These calculated values have been blurred a little, so none is exact

We ran approximate HSE06 on a complex of Ga on the Si site and Mg substituting for Si in 4H-SiC and found that its defect-pair binding energy for Ga_Si(-1) + Mg_Si(-2) → Ga_Si–Mg_Si(-3) is -1.32 eV. We ran approximate HSE06 on the nearest-neighbour configuration of the W_Hf substitutional defect and C at a site normally held by O in monoclinic HfO2 (space group P21/c) (remark: C_O–W_Hf can rearrange into a lower defect) and found that its pair binding energy for a Fermi level at mid-gap is 2.98 eV. We ran approximate HSE06 on Ca on the Al site paired with a H_i interstitial in α-Al2O3 (space group R-3c) and found that its transition level above valence band (+1/0) is 0.74 eV. We ran approximate HSE06 on substitutional magnesium on the silicon sublattice beside substitutional germanium on the silicon sublattice in α-quartz SiO2 (remark: the host may rearrange around Ge_Si–Mg_Si(+2); the host may rearrange around Mg_Si(+1); a lower state of Mg_Si(+1) may be missing) and found that its binding energy (positive if they attract) (Fermi level at the valence band's top) is 1.05 eV. When the N_O-Ti_Ga pair in β-Ga2O3 (space group C2/m) is calculated with approximate HSE06 (remark: N_O–Ti_Ga(+5) may not be converged; the host may rearrange around N_O–Ti_Ga(+5)), the complex binding energy with E_F at the host's own trapped hole's level is -1.94 eV. We ran approximate HSE06 on Be in place of one Ga atom paired with F in place of one N atom in wurtzite GaN and found that its binding energy (positive if they attract) (Be_Ga(-1) + F_N(0) → Be_Ga–F_N(-1)) is 0.94 eV. We ran approximate HSE06 on a single N atom replacing Si in the first coordination shell of an interstitial Ni atom in diamond cubic Si (space group Fd-3m) (remark: the host may rearrange around N_Si–Ni_i(0)) and found that its binding energy for N_Si(0) + Ni_i(0) → N_Si–Ni_i(0) is 0.18 eV.